Calculated results with some random noise added

compound	symmetry	system	functional	remark	result
monoclinic HfO2	-	Ba substituting for Hf directly beside the N-on-O substitution	approximate HSE06	-	reaction energy gain for Ba_Hf(-2) + N_O(-1) → Ba_Hf–N_O(-3) -0.7 eV
bulk 2H-WSe2	-	nearest-neighbour configuration of N occupying one Se site and one N atom in place of a host Se atom	approximate HSE06	N_Se–N_Se(-1) has its parts in two layers; N_Se–N_Se(-2) has its parts in two layers	location of ε(-1/-2) above the valence band edge 0.58 eV
wurtzite GaN	-	1NN complex of the F_i defect with a single Fe atom replacing Ga	approximate HSE06	Fe_Ga–F_i can rearrange into a lower defect; F_i can rearrange into a lower defect	binding energy, neutral complex from neutral partners 0.73 eV
monoclinic ZrO2	P21/c	Hf on Zr's site next to a vacancy of Zr	approximate HSE06	the host may rearrange around Hf_Zr–v_Zr(0); Hf_Zr–v_Zr can rearrange into a lower defect; the host may rearrange around v_Zr(0); v_Zr can rearrange into a lower defect	binding energy, neutral complex from neutral partners 0.21 eV
Hf0.5Zr0.5O2 in hafnia's polar orthorhombic form, with Hf and Zr in alternate (001) planes	-	nearest-neighbour pair of a single Si atom replacing Hf and one Mg atom in place of a host Hf atom	approximate HSE06	some electrons of Mg_Hf–Si_Hf(-4) may be the host's own; Mg_Hf–Si_Hf(-4) may not be converged; some electrons of Si_Hf(-2) may be the host's own	binding energy for Mg_Hf(-2) + Si_Hf(-2) → Mg_Hf–Si_Hf(-4) -0.1 eV
wurtzite AlN	-	C_N-Ga_Al pair	approximate HSE06	-	neutral binding energy -0.13 eV
α-Al2O3	R-3c	Ca atom occupying an Al site next to a Mg_Al substitution	approximate HSE06	-	thermodynamic 0/-1 level above the valence band 0.99 eV
4H-SiC	-	nearest-neighbour pair of Ga on the Si sublattice and the O-on-C substitution	approximate HSE06	-	(+1/0) level measured from the valence band maximum 3.19 eV
Si	Fd-3m	B migration by the interstitial mechanism, diamond-cubic, charge -1	approximate r2SCAN	-	migration enthalpy (in all three dimensions) 0.76 eV
bixbyite In2O3	-	Ga_In-V_In pair	approximate HSE06	-	thermodynamic 0/-1 level above the valence band 2.07 eV
hexagonal La2O3	-	Sr on La's site next to a vacancy of O	approximate HSE06	-	binding energy (positive if they attract) (Fermi level at mid-gap) 0.04 eV